| Formula | Functional | Remark | Estimated Tauc gap [eV] |
|---|---|---|---|
| a-Ba-Zr-B-O-N (cation ratio Ba:Zr:B = 39:35:26, N/(N+O) = 0.3) | ML-r2SCAN with HSE06's shift | a learned potential made the glass; this method failed a lab check | 3.63 |
| a-ZrLaOx (Zr:La = 61:39) | ML-r2SCAN with HSE06's shift | a learned potential made the glass; this method failed a lab check | 5.20 |
| a-WSiOx (W:Si = 67:33) | ML-r2SCAN with HSE06's shift | a learned potential made the glass; this method failed a lab check | 4.15 |
| amorphous Al58Si42 oxynitride with 13% N | ML-r2SCAN with HSE06's shift | a learned potential made the glass; this method failed a lab check | 5.71 |
| a-Ag–Si–Te (31 at.% Ag, 25 at.% Si and 44 at.% Te) | ML-r2SCAN with HSE06's shift | a learned potential made the glass; this method failed a lab check | 0.74 |
| amorphous Ge64Nb28Mg8 oxide | ML-r2SCAN with HSE06's shift | a learned potential made the glass; this method failed a lab check | 4.66 |
| a-Ge–Sb–Te–Se (42 at.% Ge, 5 at.% Sb, 24 at.% Te and 29 at.% Se) | ML-r2SCAN with HSE06's shift | a learned potential made the glass; this method failed a lab check | 0.61 |
| amorphous tantalum scandium oxide (Sc/(Ta+Sc) = 0.1) | ML-r2SCAN with HSE06's shift | a learned potential made the glass; this method failed a lab check | 4.69 |
| a-Sn–Te (24 at.% Sn and 76 at.% Te) | ML-r2SCAN with HSE06's shift | a learned potential made the glass; this method failed a lab check | 0.29 |
| amorphous As11Sb11P78 | ML-r2SCAN with HSE06's shift | a learned potential made the glass; this method failed a lab check | 1.08 |
| a-Si-B-Zr-O-N (cation ratio Si:B:Zr = 69:25:6, N/(N+O) = 0.08) | ML-r2SCAN with HSE06's shift | a learned potential made the glass; this method failed a lab check | 5.63 |
| a-Ge–Si–As–Te (11 at.% Ge, 3 at.% Si, 8 at.% As and 78 at.% Te) | ML-r2SCAN with HSE06's shift | a learned potential made the glass; this method failed a lab check | 0.64 |
| a-Ge–As–Te (32 at.% Ge, 33 at.% As and 35 at.% Te) | ML-r2SCAN with HSE06's shift | a learned potential made the glass; this method failed a lab check | 0.52 |
| a-ZrLaTiOx (Zr:La:Ti = 40:33:27) | ML-r2SCAN with HSE06's shift | a learned potential made the glass; this method failed a lab check | 4.58 |
| amorphous Ge55Hf45 oxide | ML-r2SCAN with HSE06's shift | a learned potential made the glass; this method failed a lab check | 5.00 |
| a-Si-Al-Sr-O-N (cation ratio Si:Al:Sr = 82:11:7, N/(N+O) = 0.4) | ML-r2SCAN with HSE06's shift | a learned potential made the glass; this method failed a lab check | 5.31 |
| amorphous Ta43Si26Ge25Zn6 oxide | ML-r2SCAN with HSE06's shift | a learned potential made the glass; this method failed a lab check | 5.10 |
| amorphous Hf74Ge20Ba6 oxide | ML-r2SCAN with HSE06's shift | a learned potential made the glass; this method failed a lab check | 5.35 |
| a-HfNbOx (Hf:Nb = 73:27) | ML-r2SCAN with HSE06's shift | a learned potential made the glass; this method failed a lab check | 4.36 |
| amorphous Zn65W15Si11Ge9 oxide | ML-r2SCAN with HSE06's shift | a learned potential made the glass; this method failed a lab check | 3.87 |
| a-HfZrSrOx (Hf:Zr:Sr = 56:36:8) | ML-r2SCAN with HSE06's shift | a learned potential made the glass; this method failed a lab check | 5.28 |
| amorphous aluminum silicon strontium oxide (Si/(Al+Si+Sr) = 0.07, Sr/(Al+Si+Sr) = 0.04) | ML-r2SCAN with HSE06's shift | a learned potential made the glass; this method failed a lab check | 5.63 |
| amorphous S55Al45 oxynitride with 27% N | ML-r2SCAN with HSE06's shift | a learned potential made the glass; this method failed a lab check | 5.10 |
| amorphous Ge30Sb15Se30Te25 | ML-r2SCAN with HSE06's shift | a learned potential made the glass; this method failed a lab check | 0.75 |